# Machine-learning estimates for known or invented materials

With ML-r²SCAN+rVV10, we obtain for C₅H₄Cl₂N₂O (Pna2₁, no. 33) an elastic constant (C33) of 22 GPa.